These calculated values have been blurred a little, so none is exact

According to approximate HSE06, a vacancy left by a missing O atom and the Ge vacancy side by side in rutile GeO2 (remark: v_Ge–v_O can rearrange into a lower defect) has an energy of the -1/-2 transition below the conduction band bottom of 2.44 eV.